Estimates for ideal, clean interfaces

estimated r²SCAN+rVV10 run on TiRe(100) (Pm-3m)/zinc pyrovanadate (110) (C2/m) (remark: this method failed a lab check: work of separation) finished: work of separation = 2.66 J/m²
estimated r²SCAN+rVV10 run on P63/mmc Co(10-10) on Fm-3m Au(100) finished: work of separation = 3.03 J/m²
estimated r²SCAN+rVV10 run on ditantalum nitride (10-10) (P-31m)/cadmium diphosphide (010) (Pna2₁) (remark: this method failed a lab check: work of separation) finished: work of separation = 2.41 J/m²
estimated r²SCAN+rVV10 run on zinc antimonate (100) (P4₂/mnm)/zirconium silicate (110) (I4₁/amd) finished: work of separation = 1.81 J/m²
estimated r²SCAN+rVV10 run on Pm-3m ThRh3(100) on Fddd TiGe2(001) finished: work of separation = 4.51 J/m²
estimated r²SCAN+rVV10 run on Pm-3m NbIr3(111) on F-43m CdTe(111)A (remark: this method failed a lab check: work of separation) finished: work of separation = 1.52 J/m²
estimated r²SCAN+rVV10 run on molybdenum diphosphide (010) (Cmc2₁)/magnesium iodide (01-11) (P-3m1) (remark: this method failed a lab check: work of separation) finished: work of separation = 0.28 J/m²
estimated r²SCAN+rVV10 run on CoPt(101) (P4/mmm)/YbIn(111) (Pm-3m) finished: work of separation = 2.97 J/m²
estimated r²SCAN+rVV10 run on P4/nmm BaHCl(001) on P-4m2 AlInAs2(100) [zincblende (110)] finished: work of separation = 0.24 J/m²
estimated r²SCAN+rVV10 run on magnesium(10-10) (P6₃/mmc)/carbon(100) (Fd-3m) (remark: this method failed a lab check: work of separation) finished: work of separation = 3.09 J/m²
estimated r²SCAN+rVV10 run on Ti₂AlN(0001) (P6₃/mmc)/samarium(0001) (P6₃/mmc) finished: work of separation = 3.1 J/m²
estimated r²SCAN+rVV10 run on tellurium trioxide (10-11) (R-3c)/beryllium fluoride (10-10) (P3₁21) finished: work of separation = 1.29 J/m²